Estimates, from a fitted model

# ML-estimated formation enthalpy [eV/atom]; ML-estimated total thermal conductivity [W/m·K]; ML-estimated volume per atom [Å³ per atom]; ML-estimated highest optical phonon frequency [cm⁻¹]; ML-estimated nanoindentation hardness [HV]
Br4InTeYb = -1.4 0.70 33.8 225 120
BeCo2 = -0.17 52 9.70 503 490
Rb0.75K0.25B5.67 = -0.14 32.7 11.24 1208 2300
SrIn2PdO5 = -1.9 2.81 12.96 666 736
Pr5Ni2B6 = -0.47 6.4 16.41 723 900
V3Os = -0.35 42.1 13.68 340 900
Cd3ClF9 = -1.9 1.04 14.99 675 130
BTe2 = 0.07 4.50 26.6 682 230
YGe3 = -0.53 19.8 19.80 226 280
OAu3 = 0.09 3.05 17.17 435 170
AuIrY3 = -0.75 3.69 24.2 181 400
Ti6CoO13 = -3.1 3.07 10.96 823 900
MnCuO3 = -1.4 4.83 9.87 648 800
MnP13 = -0.14 6.5 19.06 544 549
PRh6 = -0.26 20.8 13.61 352 400
ordered In0.75Ga0.25 = -0.04 60 24.4 134 47
Ca5N3 = -0.9 5.2 19.56 477 480
Cr3Sn = 0.03 6.4 14.19 265 700
SiSe = -0.43 7.0 24.2 485 240
TiNbMo = -0.12 28.3 16.87 293 430
Cu8O15 = -0.36 19.3 10.14 709 661
TbZn3 = -0.40 21.3 18.64 202 360
BaCl2(Ag2O)2 (P21/c, No. 14) = -1.1 0.54 20.2 458 110
Rb2TlGdRe2S10 = -0.9 0.86 26.6 475 190
Rb2TcCl6 = -1.6 0.87 27.6 352 110
CuCeO3 = -2.5 4.02 12.28 619 716
La0.3Yb0.7H3 = -0.57 3.21 10.22 1626 430
NiWSe4 (C2/m, No. 12) = -0.39 3.30 19.63 311 310
FeIO = -1.1 4.35 21.1 580 330
NbO0.05S0.95 = -1.1 19.1 15.67 417 722
Rb2Si2O5 = -2.9 1.72 16.95 1113 410
Ni3O4 = -1.1 10.2 9.61 622 900